Estimates from a network trained on simulations for possibly hypothetical materials (not calculations)

ML-HSE06 run on Fr3As2Cl9 (space group No. 62) finished: estimated Eg = 3.29 eV
ML-r²SCAN run on indium arsenide (001)–ScPd interface finished: energy per unit interface area = -0.07 J/m^2
ML-r2SCAN+rVV10 run on amorphous Bi oxide (remark: a learned potential made the glass) finished: mass density (ρ) = 8.33 g/cc
ML-r2SCAN+rVV10 run on Ni8PdCu(201) slab (space group No. 83) finished: electron work function = 4.86 eV
ML-r2SCAN+rVV10 with HSE06 band edges run on cerium(001) in contact with Hf-terminated strontium hafnate (101) finished: electron barrier height = 1.26 eV
ML-r²SCAN run on boron arsenide (001)–Ti2AlC interface finished: energy per unit interface area = -0.06 J/m^2
ML-r²SCAN run on amorphous SiO2/HfO2 with an oxide layer of 50% Th and 50% Sm (remark: a learned potential made the glass; this method failed a lab check; the HfO2 is largely crystalline) finished: ΔVt = -0.426 V
ML-r2SCAN+rVV10 with HSE06 band edges run on Pnma SrCO3(101) on R-3c AlF3(0001), fit 2 finished: VBM of SrCO3 relative to AlF3 = 4.37 eV